Right, the ML-estimated formation enthalpy of Cu3Cr (No. 194) is 0.03 eV/atom.

Property summary for SrNaAsS4: ML-estimated band gap, 2.89 electronvolts.

Slide 4: Te9Cu at a glance
ML-estimated bulk modulus: 28 GPa

Room-temperature ML-estimated band gap of LiCdAs: 0.17 eV

Mn2K2O3    ML-estimated coefficient of linear thermal expansion    25.8 10⁻⁶/K

"SnCrAsO6","ML-estimated bandgap","3.26 eV"

For the model, Br5K2Nd gets an ML-estimated melting temperature of 910 kelvins.

Datasheet — Sr2AsI (space group No. 166)
ML-estimated lattice constant c ........ 30.17 ångströms

We note that FeEu2Si2Te6O has an ML-estimated fundamental band gap of 1.63 eV.

- Gd9Al3Si2Pb3O25: ML-estimated Debye temperature θ_D ~ 410 K

Furthermore, IrCu2Rb2O4 exhibits an ML-estimated fundamental band gap of 1.30 electron volts.

Example 2.3. PdPS3 has an ML-estimated fundamental band gap of 1.95 eV.

Correction: the ML-estimated conduction-band effective mass of Cd1.058In1.7Sn0.15Ru0.092O4 is 0.184 m_e.

Datasheet — HoS0.9405Zr0.0495O0.006
ML-estimated melting point T_m ........ 2869 K

Quick answer: Ga6Cu5I4O24 has a room-temperature ML-estimated enthalpy of formation from the elements of -1.4 eV/at..

In addition, the ML-estimated linear thermal expansion coefficient of BaLiGe2 is 19.4 10⁻⁶ K⁻¹.